Estimates from a network trained on simulations for materials that may not exist.

- Sc6Zn5Al (Cmmm): ML-r²SCAN elastic constant C66 25.2 GPa